Sr2RhAg (space group P21/m)
functional: ML-r2SCAN
rigidity modulus: 18.4 GPa

RbK2YV2O8 (space group P-3m1)
functional: ML-r2SCAN
rigidity modulus: 28.8 GPa

SiB2O5 (space group Aea2)
functional: ML-r2SCAN
rigidity modulus: 72 GPa

orthorhombic Cd$_2$PI (space group Pna2$_1$, #33)
functional: ML-r²SCAN+rVV10
rigidity modulus: 11.1 GPa

BaGa2GeS6 (space group P1)
functional: ML-r2SCAN
rigidity modulus: 18.8 GPa

orthorhombic Cu$_2$ZnNiO$_5$ (space group Pna2$_1$, #33)
functional: ML-r²SCAN+U
rigidity modulus: 53 GPa

Ni3Ge2Se(PO4)6 (space group P1)
functional: ML-r²SCAN+U
rigidity modulus: 46.0 GPa

orthorhombic Y$_3$CrTeCN$_2$ (space group Pnma, #62)
functional: ML-PBEsol
rigidity modulus: 75 GPa

Y3Rh2Ge2 (space group Pbcm)
functional: ML-r2SCAN
rigidity modulus: 47.5 GPa

orthorhombic RbAlSiO$_4$ (space group Pna2$_1$, #33)
functional: ML-r2SCAN
rigidity modulus: 31.9 GPa

triclinic NaSeS (space group P-1, #2)
functional: ML-LDA
rigidity modulus: 10.1 GPa

monoclinic Sr$_7$Zr$_3$NiO$_{22}$ (space group Cc, #9)
functional: ML-PBEsol
rigidity modulus: 46.3 GPa

tetragonal Sc$_2$Zn$_4$Al$_3$Ge (space group I4/mcm, #140)
functional: ML-r2SCAN
rigidity modulus: 47.9 GPa

triclinic KNa$_3$U$_2$O$_8$ (space group P-1, #2)
functional: ML-r²SCAN+U
rigidity modulus: 28.2 GPa

orthorhombic Ba$_2$BiP$_2$ (space group Immm, #71)
functional: ML-r²SCAN+rVV10
rigidity modulus: 21.4 GPa

triclinic Ca$_5$Y$_{10}$In$_{12}$Rh$_6$ (space group P1, #1)
functional: ML-r2SCAN
rigidity modulus: 30.0 GPa